Machine-learning estimates, not calculations

Compound, Symmetry, System, Theory, Result
3C-SiC, F-43m, Te_Si-H_i pair, surrogate HSE06, binding energy associated with Te_Si(+2) + H_i(-1) → Te_Si–H_i(+1) 1.29 eV
monoclinic HfO2, -, Ca_Hf-Ni_i complex, ML-estimated HSE06, binding energy (positive if they attract) (Ca_Hf(-2) + Ni_i(+2) → Ca_Hf–Ni_i(0)) 1.49 eV